| Formula | Space group | System | Method | Remark | Result |
|---|---|---|---|---|---|
| lead telluride (100)/SrMg2As2(0001) junction, fit 2 | - | - | ML-r2SCAN+rVV10 | this method failed a lab check | work of separation 0.64 J/m² |
| amorphous As12Te22Ge5Se61 | - | - | ML-r2SCAN+D3 | a learned potential made the glass | estimated gap without tail states 1.37 eV |
| Zr12TiIn3 intermetallic | P4/mmm | (100) surface | ML-r²SCAN | - | work function 3.71 eV |
| PaIr3(100)/AlB2-type yttrium disilicide (10-10) junction | - | - | ML-r2SCAN+rVV10 | this method failed a lab check | work of separation 5.75 J/m² |
| radium zirconium selenide (Ra3Zr2Se7) | I4/mmm | - | ML-r2SCAN+rVV10 | without LO-TO splitting | highest zone-center phonon 247 cm⁻¹ |
| strontium rhodium oxide (Sr3RhO6) | R-3 | - | ML-r²SCAN | - | bulk modulus 97 GPa |
| thulium iridium germanide (Tm4Ir7Ge6) | Im-3m | (211) surface | ML-r²SCAN | - | surface energy 1.90 J/m² |
| Au10Te4S13 | Cm | Au self-interstitial, at the allowed chemical potentials that minimize its formation energy | ML-r2SCAN with HSE06 band edges | further charges may be stable | formation energy with Fermi level in mid gap 0.53 eV |
| ZnGe(SO4)3 | R3c | - | ML-r²SCAN | - | hole mass 8.1 m_e |
| Ga0.875Al0.125P/Ga0.625Al0.375P heterojunction on a (001) GaAs0.3125P0.6875 substrate | - | - | ML-HSE06 + spin-orbit coupling | this method failed a lab check | electron barrier from the first layer into the second -0.11 eV |
| Ag2Ca2Si5O13 | P-1 | - | ML-r²SCAN | - | electronic permittivity by r2SCAN 2.86 |
| Ca2Hf3Cu4 intermetallic | Cmce | - | ML-r²SCAN | - | formation energy -0.03 eV per atom |
| ZrSi2O6 | Pbcn | - | ML-HSE | - | estimated band gap 6.40 eV |
| GaAgPdSe2S(110) surface | P-1 | - | ML-r2SCAN+rVV10 | - | surface energy 0.46 J/m² |
| amorphous SiO2/HfO2 with an oxide layer of 75% Tl and 25% Sr | - | - | ML-r²SCAN | a learned potential made the glass; this method failed a lab check; the HfO2 is largely crystalline | threshold shift -1.179 V |
| amorphous Ni73La20Si7 oxide | - | - | ML-r2SCAN+rVV10 | a learned potential made the glass | Young's modulus 89 GPa |
| C7H7IN2O3 | P-1 | - | ML-r2SCAN+rVV10 and HSE06 | - | electronic permittivity 3.20 |
| silicon(110) contacted by MoNi3 | - | - | ML-r2SCAN with HSE06 band edges | this method failed a lab check | electron barrier 0.54 eV |
| olivine-type calcium orthogermanate | - | - | ML-r²SCAN | without LO-TO splitting | highest zone-center phonon 777 cm⁻¹ |
| Au2TlP | I-42d | - | ML-HSE | - | estimated band gap 0.00 eV |
| scandium(III) selenide (Sc2Se3) | Fddd | Sn interstitial | an ML model of the study of a defect (r2SCAN, against HSE06's band edges) | further charges may be stable | defect's formation energy in mid-gap, under the growth that favours it 0.61 eV |
| non-crystalline tantalum zirconium silicon oxide (Zr/(Ta+Zr+Si) = 0.35, Si/(Ta+Zr+Si) = 0.27) | - | - | ML-r2SCAN with HSE06's shift | a learned potential made the glass; this method failed a lab check | estimated Tauc gap 5.01 eV |
| lanthanum(111) on titanium carbide (110) | - | - | ML-r2SCAN+rVV10 | this method failed a lab check | work of separation 3.77 J/m² |
| tin silicide (Sn3Si) | Pmmn | - | ML-r²SCAN | - | plasma frequency 4.57 eV |